Output of a DFT surrogate for real and hypothetical materials

compound, symmetry, method, result
CaMo2O4, Pbcm, ML-DFT (r2SCAN), electronic permittivity by r2SCAN 5.98
Mg5ZnBN5, P63cm, ML-hybrid DFT (HSE06), electronic permittivity 4.48
TiMn2S4O16, P-1, ML-hybrid DFT (HSE06), electronic permittivity 3.03
Y2MgO4, I4/mmm, ML-r²SCAN and HSE06, electronic permittivity 3.80